Al2PbGe (aluminum lead germanide) (space group P-6m2), (0001)-oriented surface
functional: an ML model of the study of adsorption in HSE06+D4 (starting from r2SCAN's structures)
HSE06-D4 E_ad of Cl: -1.33 eV

Pm-3m NiAl(111) on R-3m NiCl2(0001)
functional: ML-r2SCAN+rVV10 with HSE06 band edges
remark: this method failed a lab check
n-type Schottky barrier: 1.11 eV

Zr (space group P63/mmc), dilute Pd dopant
functional: ML-DFT-r2SCAN
ΔH_sol (elemental solute reference): -0.47 eV

ScInSe2 (scandium indium selenide) (space group R3m), V_{In}
functional: ML-r2SCAN+rVV10 with HSE06 band edges
remark: further charges may be stable
acceptor ionization energy (0/1-): 0.00 eV

RbLaSe2(0001)/YSi(010) interface
functional: ML-r2SCAN+rVV10
remark: this method failed a lab check
interface separation energy: 0.32 J m⁻²

B13 Ga2 La2 Pd1 (space group P-1)
functional: ML-DFT-HSE06
estimated electronic band gap: 0.00 eV

AlGaN (Al content 62.5%)/InAlN (In content 12.5%) heterostructure, (0001) orientation, at the in-plane lattice constant of GaN
functional: ML-HSE06 + spin-orbit coupling
remark: this method failed a lab check
valence band step from In0.125Al0.875N to Al0.625Ga0.375N: 0.07 eV

intermetallic BaPd2BiZn (space group P21/m), neutral V_{Ba}, at the Ba-rich extreme
functional: ML-r2SCAN+rVV10
formation energy E_f: 3.83 eV

melt-quenched amorphous Si-Sc-O (cation ratio Si:Sc = 83:17)
functional: ML-DFT-HSE06
remark: a learned potential made the glass
estimated band gap including tail states: 5.84 eV

Mo(110) deposited on W2B(101)
functional: ML-r2SCAN+rVV10
remark: this method failed a lab check
work of interfacial separation per unit area: 5.43 J m⁻²

As5 Li1 Rb2 Si4 Te2 (space group P-1)
functional: ML-DFT (LDA)
formation energy from the elements: -0.36 eV/atom

intermetallic HfBi (space group P213)
functional: ML-PBEsol + spin-orbit coupling
electrical resistivity at 300 K: 28.1 μΩ cm

Co3Se2 (cobalt selenide) (space group Aem2), neutral V_{Co}, at the Co-rich extreme
functional: ML-DFT-r2SCAN
formation energy E_f: -0.04 eV

Cu3Te2O6Br2 bilayer
functional: ML-r2SCAN+rVV10
remark: this method failed a lab check
separation work: 0.272 J m⁻²

K2Mg(SO4)2·2H2O (space group P-1)
functional: ML-DFT-HSE06
ε_∞: 2.26

Ir3Pt5P3 (iridium platinum phosphide) (space group I41md)
functional: ML-DFT-r2SCAN
shear modulus G: 75 GPa

In2Ga4O9 (indium gallium oxide) (space group P63/mcm)
functional: ML-DFT-r2SCAN
remark: without LO-TO splitting
highest Γ-point phonon frequency: 742 cm-1

Au3 Ge2 Mn4 Ru4 Si2 V1 (space group Pm)
functional: ML-DFT-r2SCAN
compression modulus: 160 GPa

Cd1 Mg2 S1 Se2(11-21) surface (space group P3m1)
functional: ML-r2SCAN+rVV10
VBM depth below vacuum: 6.09 eV

AcAsO4 (space group Imma)
functional: ML-r2SCAN, quasi-harmonic to first order
r2SCAN-calculated average linear thermal expansivity at room temperature: 5.1 ppm/K

SrCuMgF6 (strontium copper magnesium fluoride) (space group C2/c)
functional: ML-r2SCAN+U
electron effective mass m*: 46 m0

InGaAs (In content 56.25%)/Zn0.375Mg0.625Se0.875Te0.125 heterostructure, (001) orientation, at the in-plane lattice constant of InP
functional: ML-HSE06 + spin-orbit coupling
remark: this method failed a lab check
valence band step from Zn0.375Mg0.625Se0.875Te0.125 to In0.5625Ga0.4375As: 1.13 eV

KSr3Ta4O12 (space group P4/mmm)
functional: ML-DFT-r2SCAN
plasma frequency ω_p: 4.30 eV

KNaLaAg(BO3)2 (space group P21/c), temperature: 300
functional: ML-DFT-r2SCAN
directionally averaged lattice thermal conductivity κ_l at room temperature for a monoisotopic composition (Peierls–Boltzmann equation, r2SCAN): 1.01 W m-1 K-1

bcc Ta, dilute Co dopant
functional: ML-DFT-r2SCAN
ΔH_sol (elemental solute reference): 0.29 eV

Ge1 In2 Se5(101) surface (space group Pnma), from the bulk band edges
functional: ML-r2SCAN+rVV10
VBM depth below vacuum: 5.75 eV

Li2MgBr4 (space group Cmmm), Pd on Li's site
functional: ML-r2SCAN with HSE06 band edges
remark: further charges may be stable
(1+/0) thermodynamic transition level above the valence band edge: 2.39 eV

β-Al1.25In0.25Ga0.5O3/β-Al1.5In0.25Ga0.25O3 heterostructure, (010) orientation, at the in-plane lattice constant of β-Al0.25Ga1.75O3
functional: an ML model of a dielectric-dependent hybrid + spin-orbit coupling
remark: this method failed a lab check
valence band step from β-Al1.5In0.25Ga0.25O3 to β-Al1.25In0.25Ga0.5O3: 0.05 eV

SiPt on a-HfO2
functional: ML-DFT-r2SCAN
remark: a learned potential made the glass
unrelaxed interfacial separation energy per unit area: 1.95 J m⁻²

AlGaAs2(001)–ReB2 interface
functional: ML-r2SCAN with HSE06 band edges
remark: this method failed a lab check
n-type Schottky barrier: 0.89 eV

melt-quenched amorphous Al-doped Ga2O3 (16 cation % Al)
functional: an ML model of a learned potential
specific mass: 4.09 g cm⁻³

RbHoSe2(10-14) with an AgGaSe2(101) overlayer
functional: ML-r2SCAN+rVV10 with HSE06 band edges
remark: 4f levels left out
valence band step from RbHoSe2 to AgGaSe2: 0.04 eV